Rough figures, taken from calculations and perturbed at random.

Next is Sn in place of Ge or Si at the interface of Si0.5Ge0.5 on Si(001) (1.69×10¹⁴ per cm²) (remark: the alloy is an ordered stand-in), where approximate r²SCAN puts the dopant energy at the interface relative to that in bulk Si₀.₅Ge₀.₅ at -0.01 eV.
If you need the hole injection barrier for 3C-SiC(001) contacted by ScAs (remark: this method failed its lab check), approximate r2SCAN with HSE06 band edges gives about 2.3 eV.
Approximate HSE06 predicts the complex binding energy (Si_B⁺ + Hᵢ⁺ → (Si_B–Hᵢ)²⁺, > 0 is attractive) for Si on B's site next to interstitial H in BN (F-43m) to be about -0.51 eV.
In this work, the complex binding energy (neutral pair from neutral constituents, > 0 is attractive) for the Hf_La–Hf_La pair in A-type lanthanum oxide (remark: a level of Hf_La(0) may be missing) at the approximate HSE06 level is 1.06 eV.
Using approximate HSE06+SOC, we find that the conduction band offset (second layer relative to the first layer) for the ZnO–Mg₀.₂₅Zn₀.₇₅O heterointerface grown on GaN(101̄0) is 0.35 eV.
The short answer is that the approximate HSE06+SOC conduction band offset (second layer relative to the first layer) for the Al₀.₀₆₂₅Ga₀.₉₃₇₅As₀.₁₈₇₅P₀.₈₁₂₅–AlAs₀.₃₁₂₅P₀.₆₈₇₅ heterointerface grown on GaP(001) is about -0.57 eV.
The approximate r2SCAN+rVV10 with HSE06 band edges number for the hole injection barrier of LiPb(112̄0) (R3̄m) on a Cu₂CdGeTe₄(110) (I4̄2m) substrate (remark: this method failed a lab check: a barrier's change between two metals on one substrate) is about 0.11 eV.
With approximate r²SCAN, the (+/2+) charge transition level above the VBM for the Ta_Zr–La_Zr pair in monoclinic zirconia (remark: the host may rearrange around La_Zr–Ta_Zr(+2)) is about -0.40 eV.
At the approximate dielectric-dependent hybrid+SOC level, the valence band offset (first layer relative to the second layer) for the LaGaO₃–LaAl₀.₂₅Sc₀.₇₅O₃ heterointerface grown on LaGaO₃(001) is -0.1 eV.
Approximate r²SCAN upper limit on E_mig for (2 0 1̄) in-plane diffusion for migration of the boron interstitial in gallium oxide (Ga₂O₃) (C2/m, β-phase, 3+ charge state): about 1.06 eV.
System: P21/c La2Si2O7(011) on R3c BiAlO3(11-20); functional: approximate r2SCAN+rVV10 with HSE06 band edges; conduction band offset (film relative to the substrate): 2.8 eV.
For the (2+/3+) charge transition level below the CBM of the Sr_Hf–N_O pair in baddeleyite-type hafnium oxide, approximate HSE06 yields about 5.2 eV.
If approximate HSE06 is used for the Hᵢ–Hᵢ pair in 2H-tungsten diselenide, the resulting complex binding energy (neutral pair from neutral constituents, > 0 is attractive) is about 2.0 eV.
Applied to Al migration by the vacancy mechanism in Au (Fm-3m, fcc, on Au's site, paired with a vacancy of Au), approximate r²SCAN gives the E_form(vacancy) as 0.44 eV.
